Output of a DFT surrogate:

[ML-r2SCAN meta-GGA] Zr2Ni2In (space group Cmmm): cohesive energy = 5.1 eV/atom